1. Sc$_2$S$_3$ (space group Pnma): ML-r²SCAN DOS-weighted average phonon frequency ω$_{av}$ 230 cm^-1
2. ZnCu$_7$Ni$_8$Pd$_8$O$_{32}$ (space group C2/c): ML-r²SCAN DOS-weighted average phonon frequency ω$_{av}$ 357 cm^-1
3. Zr$_6$FeGa$_2$ (space group P3$_1$12): ML-r²SCAN DOS-weighted average phonon frequency ω$_{av}$ 143 cm^-1
4. Fe$_3$MoGe$_2$ (space group P6/mmm): ML-r²SCAN DOS-weighted average phonon frequency ω$_{av}$ 193 cm^-1
5. Tl$_2$Pb(OH)$_6$ (space group P2$_1$/c): ML-r²SCAN DOS-weighted average phonon frequency ω$_{av}$ 795 cm^-1
6. IrOF$_2$ (space group Pca2$_1$): ML-r²SCAN DOS-weighted average phonon frequency ω$_{av}$ 354 cm^-1
7. HoSb$_5$ (space group P2$_1$/m): ML-r²SCAN DOS-weighted average phonon frequency ω$_{av}$ 103 cm^-1
8. RbYS$_2$ (space group R$\bar{3}$m): ML-r2SCAN+rVV10 DOS-weighted average phonon frequency ω$_{av}$ 167 cm^-1
9. Rb$_2$ThCl$_6$ (space group P$\bar{3}$m1): ML-r2SCAN+rVV10 DOS-weighted average phonon frequency ω$_{av}$ 117 cm^-1
10. Sb$_4$MgTe$_7$ (space group Cm): ML-r2SCAN+rVV10 DOS-weighted average phonon frequency ω$_{av}$ 99 cm^-1
11. BaN$_2$Ta$_8$ (space group C2/m): ML-r²SCAN DOS-weighted average phonon frequency ω$_{av}$ 201 cm^-1
12. Ba$_5$Pt$_2$O$_9$ (space group P321): ML-r²SCAN DOS-weighted average phonon frequency ω$_{av}$ 269 cm^-1
13. NbAsO$_4$ (space group Cmcm): ML-r2SCAN+U DOS-weighted average phonon frequency ω$_{av}$ 372 cm^-1
14. LaPb3 (space group Pm-3m): ML-r²SCAN DOS-weighted average phonon frequency ω$_{av}$ 65.4 cm^-1
15. IrIn2 (space group Pnnm): ML-r²SCAN DOS-weighted average phonon frequency ω$_{av}$ 120 cm^-1
16. TiFeRu$_2$ (space group P$\bar{1}$): ML-r²SCAN DOS-weighted average phonon frequency ω$_{av}$ 195 cm^-1